# Predictions of a model fitted to DFT

Within ML-HSE06 + spin-orbit coupling, Al0.125Ga0.875Sb/Hg0.3125Mg0.6875Se on GaSb(110) (remark: this method failed a lab check) is found to have an electron barrier from the first layer into the second of -0.60 eV.

the AlAsP (50% P)/Si0.65625Ge0.28125Sn0.0625 interface grown on GaAs(001) was studied in ML-HSE06 + spin-orbit coupling (remark: this method failed a lab check), where its electron barrier from the first layer into the second equals -0.03 eV.

Within ML-HSE06 + spin-orbit coupling, the In0.1875Al0.1875Ga0.625N/AlGaN (18.75% Al) interface grown on Mg0.0625Zn0.9375O(0001) (remark: this method failed a lab check) is found to have an electron barrier from the first layer into the second of 0.44 eV.

Zn0.4375Cd0.5625Se/Hg0.3125Mg0.6875Se on ZnTe(001) was studied in ML-HSE06 + spin-orbit coupling (remark: this method failed a lab check), where its electron barrier from the first layer into the second equals 0.05 eV.

the InGaAs (68.75% In)/Al0.25Ga0.75As0.5Sb0.5 interface grown on InP(001) was studied in ML-HSE06 + spin-orbit coupling (remark: this method failed a lab check), where its electron barrier from the first layer into the second equals 0.80 eV.

the Si/SiGe (3.125% Ge) interface grown on Si0.6875Ge0.3125(001) was studied in ML-HSE06 + spin-orbit coupling (remark: this method failed a lab check), where its electron barrier from the first layer into the second equals 0.02 eV.

Within ML-HSE06 + spin-orbit coupling, the InAlAs (50% In)/AlAs interface grown on GaAs(001) (remark: this method failed a lab check) is found to have an electron barrier from the first layer into the second of 0.00 eV.

the CdMgSe (43.75% Cd)/InAlP (75% In) interface grown on GaAs(001) was studied in ML-HSE06 + spin-orbit coupling (remark: this method failed a lab check), where its electron barrier from the first layer into the second equals 0.26 eV.

the Hg0.0625Zn0.5Cd0.4375Se/InP interface grown on AlAs(110) was studied in ML-HSE06 + spin-orbit coupling (remark: this method failed a lab check), where its electron barrier from the first layer into the second equals 0.22 eV.

Within ML-HSE06 + spin-orbit coupling, GaAs0.6875Sb0.3125/MgS0.25Se0.75 on ZnSe(001) (remark: this method failed a lab check) is found to have an electron barrier from the first layer into the second of 0.32 eV.

the InAsP (50% P)/InAlAs (56.25% In) interface grown on GaAs(001) was studied in ML-HSE06 + spin-orbit coupling (remark: this method failed a lab check), where its electron barrier from the first layer into the second equals 0.42 eV.

Within ML-HSE06 + spin-orbit coupling, In0.125Ga0.875As0.6875Sb0.3125/Al0.9375Ga0.0625As on GaAs0.375P0.625(001) (remark: this method failed a lab check) is found to have an electron barrier from the first layer into the second of -0.08 eV.

In0.6875Ga0.3125As0.75P0.25/Hg0.375Zn0.25Cd0.375S0.75Te0.25 on InP(001) was studied in ML-HSE06 + spin-orbit coupling (remark: this method failed a lab check), where its electron barrier from the first layer into the second equals -0.15 eV.

the In0.75Ga0.25As0.5625P0.4375/AlSb interface grown on AlP(001) was studied in ML-HSE06 + spin-orbit coupling (remark: this method failed a lab check), where its electron barrier from the first layer into the second equals 0.02 eV.

Within ML-HSE06 + spin-orbit coupling, the InGaAs (68.75% In)/InAs interface grown on GaAs(001) (remark: this method failed a lab check) is found to have an electron barrier from the first layer into the second of -0.09 eV.

Within ML-HSE06 + spin-orbit coupling, the HgZnTe (50% Hg)/MgTe interface grown on CdTe(001) (remark: this method failed a lab check) is found to have an electron barrier from the first layer into the second of 1.42 eV.

Within ML-HSE06 + spin-orbit coupling, AlP0.4375Sb0.5625/Hg0.25Zn0.75S0.875Te0.125 on Ge(110) (remark: this method failed a lab check) is found to have an electron barrier from the first layer into the second of -0.23 eV.

In0.25Ga0.75As/In0.1875Al0.8125P on GaAs(001) was studied in ML-HSE06 + spin-orbit coupling (remark: this method failed a lab check), where its electron barrier from the first layer into the second equals 0.12 eV.

Within ML-HSE06 + spin-orbit coupling, the Al0.375Ga0.625As0.8125P0.1875/GaAs interface grown on Al0.5Ga0.5As(001) (remark: this method failed a lab check) is found to have an electron barrier from the first layer into the second of -0.33 eV.

the ZnCdSe (37.5% Zn)/MgTe interface grown on ZnTe(001) was studied in ML-HSE06 + spin-orbit coupling (remark: this method failed a lab check), where its electron barrier from the first layer into the second equals 1.55 eV.

In0.5625Ga0.4375As0.875P0.125/Si0.0625Ge0.875Sn0.0625 on InP(110) was studied in ML-HSE06 + spin-orbit coupling (remark: this method failed a lab check), where its electron barrier from the first layer into the second equals -0.07 eV.

the InGaAs (43.75% In)/GaAsSb (12.5% Sb) interface grown on InAs(001) was studied in ML-HSE06 + spin-orbit coupling (remark: this method failed a lab check), where its electron barrier from the first layer into the second equals 0.12 eV.

Within ML-HSE06 + spin-orbit coupling, the InAsP (43.75% P)/In0.1875Al0.8125As0.4375P0.5625 interface grown on GaAs0.375P0.625(001) (remark: this method failed a lab check) is found to have an electron barrier from the first layer into the second of 0.38 eV.

Within ML-HSE06 + spin-orbit coupling, the Al0.9375Ga0.0625As0.6875P0.3125/AlGaP (81.25% Al) interface grown on GaAs(001) (remark: this method failed a lab check) is found to have an electron barrier from the first layer into the second of -0.23 eV.

AlAs0.5Sb0.5/In0.75Al0.25Sb on InAs0.5625Sb0.4375(110) was studied in ML-HSE06 + spin-orbit coupling (remark: this method failed a lab check), where its electron barrier from the first layer into the second equals 0.14 eV.

the HgMgTe (37.5% Hg)/InAlSb (87.5% In) interface grown on ZnTe(001) was studied in ML-HSE06 + spin-orbit coupling (remark: this method failed a lab check), where its electron barrier from the first layer into the second equals -0.13 eV.

the Hg0.0625Zn0.9375S0.5Te0.5/AlP interface grown on GaAs(001) was studied in ML-HSE06 + spin-orbit coupling (remark: this method failed a lab check), where its electron barrier from the first layer into the second equals -0.52 eV.

Within ML-HSE06 + spin-orbit coupling, the In0.25Ga0.75As0.3125Sb0.6875/InAsSb (12.5% Sb) interface grown on GaSb(001) (remark: this method failed a lab check) is found to have an electron barrier from the first layer into the second of -0.49 eV.

the GaAs/InGaP (87.5% In) interface grown on GaAs0.9375P0.0625(001) was studied in ML-HSE06 + spin-orbit coupling (remark: this method failed a lab check), where its electron barrier from the first layer into the second equals -0.13 eV.

Within ML-HSE06 + spin-orbit coupling, the In0.25Ga0.75As0.4375P0.5625/AlAsP (6.25% P) interface grown on GaAs(001) (remark: this method failed a lab check) is found to have an electron barrier from the first layer into the second of 0.01 eV.

Within ML-HSE06 + spin-orbit coupling, the InGaAs (87.5% In)/ZnSeTe (43.75% Te) interface grown on Ge(001) (remark: this method failed a lab check) is found to have an electron barrier from the first layer into the second of 1.02 eV.

Within ML-HSE06 + spin-orbit coupling, InAs/Al0.3125Ga0.6875As0.6875Sb0.3125 on InP(001) (remark: this method failed a lab check) is found to have an electron barrier from the first layer into the second of 0.79 eV.